# ML estimates for known or invented materials

ML-r²SCAN+U gives gadolinium tantalate (GdTaO₄) (space group No. 141) a Young's modulus of 113 GPa.